Neural-network predictions for real and hypothetical materials

Crystal  Functional  Work of adhesion W_adh for rigid separation [J m-2]
monolayer ZrNCl on ZrTe2  ML-r2SCAN+rVV10  0.21
monolayer ZrS₃ contacted by Cu(100)  ML-r2SCAN+rVV10  2.07
monolayer InSe contacted by NiAl(110)  ML-r2SCAN+rVV10  0.37
monolayer InSe contacted by NiSi₂(110)  ML-r2SCAN+rVV10  0.33
monolayer PtS₂ contacted by Ni(100)  ML-r2SCAN+rVV10  2.09
monolayer GaTe contacted by Tl(0001)  ML-r2SCAN+rVV10  0.37
monolayer ZrS₃ contacted by VS₂  ML-r2SCAN+rVV10  0.29
monolayer WSe₂ contacted by ZrSiTe  ML-r2SCAN+rVV10  0.28
monolayer GeS on RuO2(110)  ML-r2SCAN+rVV10  2.06
monolayer GaS on Al(100)  ML-r2SCAN+rVV10  0.27
monolayer ZrS₂ contacted by PdTe₂  ML-r2SCAN+rVV10  0.26
monolayer HfSe₂ contacted by Os(0001)  ML-r2SCAN+rVV10  1.22